A fitted model's guesses for materials that may not exist (not calculations):

| formula | method | remark | electron barrier from the first layer into the second [eV] |
|---|---|---|---|
| AlGaAs (62.5% Al)/InGaP (25% In) heterojunction on GaAs(001) | ML-HSE06+SOC | this method failed a lab check | -0.06 |
| ZnMgS (6.25% Zn)/GaAsP (12.5% P) heterojunction on InP(001) | ML-HSE06+SOC | this method failed a lab check | -0.78 |
| InAlN (25% In)/AlGaN (62.5% Al) heterojunction on Al0.8125Ga0.1875N(10−10) | ML-HSE06+SOC | this method failed a lab check | 0.76 |
| InAs0.125P0.875/In0.3125Ga0.6875P on GaP(001) | ML-HSE06+SOC | this method failed a lab check | 0.51 |
| SiGe (65.625% Ge)/SiGe (50% Ge) heterojunction on Si(001) | ML-HSE06+SOC | this method failed a lab check | -0.06 |
| InGaSb (81.25% In)/Zn0.0625Cd0.8125Mg0.125Te heterojunction on CdTe(001) | ML-HSE06+SOC | this method failed a lab check | 0.61 |
| AlAsSb (87.5% Sb)/InAsSb (12.5% Sb) heterojunction on GaSb(001) | ML-HSE06+SOC | this method failed a lab check | -1.36 |
| Si/CdMgSe (18.75% Cd) heterojunction on Si0.5Ge0.5(001) | ML-HSE06+SOC | this method failed a lab check | 0.48 |
| In0.625Ga0.375As0.9375Sb0.0625/In0.9375Al0.0625As0.25P0.75 heterojunction on In0.9375Al0.0625As(001) | ML-HSE06+SOC | this method failed a lab check | 0.40 |
| SiGe (25% Ge)/GeSn (6.25% Sn) heterojunction on Si0.3125Ge0.6875(001) | ML-HSE06+SOC | this method failed a lab check | 0.48 |
| Mg0.125Zn0.875O/In0.125Al0.8125Ga0.0625N on ZnO(0001) | ML-HSE06+SOC | this method failed a lab check | 0.77 |
| In0.5Ga0.5As0.9375Sb0.0625/In0.625Al0.375As0.75P0.25 on InP(110) | ML-HSE06+SOC | this method failed a lab check | 0.44 |
| MgSeTe (75% Te)/AlAsSb (87.5% Sb) heterojunction on InP(001) | ML-HSE06+SOC | this method failed a lab check | -0.15 |
| ZnCdSe (87.5% Zn)/GaAs heterojunction on Zn0.875Cd0.125Se(001) | ML-HSE06+SOC | this method failed a lab check | -0.06 |
| CdSSe (68.75% Se)/CdSSe (25% Se) heterojunction on GaSb(110) | ML-HSE06+SOC | this method failed a lab check | -0.01 |
| InGaP (50% In)/AlGaAs (18.75% Al) heterojunction on GaAs(001) | ML-HSE06+SOC | this method failed a lab check | -0.04 |
| Hg0.0625Zn0.9375S0.875Se0.125/ZnS heterojunction on Zn0.375Mg0.625S(001) | ML-HSE06+SOC | this method failed a lab check | 0.25 |
| In0.25Ga0.75As/Zn0.3125Mg0.6875Se on InP(001) | ML-HSE06+SOC | this method failed a lab check | 0.80 |
| InGaAs (37.5% In)/In0.25Al0.3125Ga0.4375As heterojunction on GaAs(110) | ML-HSE06+SOC | this method failed a lab check | 0.39 |
| AlSb/MgSTe (56.25% Te) heterojunction on InP(001) | ML-HSE06+SOC | this method failed a lab check | 0.14 |
| GaAsSb (12.5% Sb)/AlAsP (62.5% P) heterojunction on GaAs(001) | ML-HSE06+SOC | this method failed a lab check | -0.17 |
| In0.5Ga0.5P/In0.4375Al0.5625As on InP(001) | ML-HSE06+SOC | this method failed a lab check | 0.12 |
| In0.25Ga0.75As0.3125Sb0.6875/In0.5Al0.5As0.5Sb0.5 heterojunction on Al0.625Ga0.375As(001) | ML-HSE06+SOC | this method failed a lab check | 0.07 |
| InAlSb (18.75% In)/In0.5Ga0.5As0.1875P0.8125 heterojunction on AlP(001) | ML-HSE06+SOC | this method failed a lab check | 0.48 |
| In0.9375Al0.0625As0.875Sb0.125/InAsP (37.5% P) heterojunction on InP(001) | ML-HSE06+SOC | this method failed a lab check | 0.08 |
| GaAs/In0.0625Al0.375Ga0.5625As on GaAs(001) | ML-HSE06+SOC | this method failed a lab check | 0.26 |
| ZnCdSe (18.75% Zn)/HgMgS (68.75% Hg) heterojunction on Cd0.5625Mg0.4375S(001) | ML-HSE06+SOC | this method failed a lab check | -0.47 |
| ZnCdSe (43.75% Zn)/CdSeTe (18.75% Te) heterojunction on In0.9375Ga0.0625As(001) | ML-HSE06+SOC | this method failed a lab check | -0.16 |
| GaAsP (25% P)/ZnCdS (43.75% Zn) heterojunction on Ge(110) | ML-HSE06+SOC | this method failed a lab check | -0.40 |
| InAsP (56.25% P)/AlAsSb (31.25% Sb) heterojunction on InAs(001) | ML-HSE06+SOC | this method failed a lab check | 0.69 |
| In0.3125Ga0.6875As0.9375Sb0.0625/In0.9375Al0.0625As on GaAs(001) | ML-HSE06+SOC | this method failed a lab check | -0.20 |
| In0.625Ga0.375As0.875Sb0.125/Al0.625Ga0.375As0.4375Sb0.5625 heterojunction on GaSb(001) | ML-HSE06+SOC | this method failed a lab check | 1.07 |